Machine-learning estimates, not calculations

crystal	theory	remark	work of separation W_sep [J/m²]
Fm-3m Rb2TeCl6(100) on P43212 ZnP2(001)	ML-predicted r2SCAN+rVV10	-	0.39
Sn(100) on NbC(110) (rock salt structure)	ML-predicted r2SCAN+rVV10	this method has passed no lab check, and failed one on pairs that react	2.27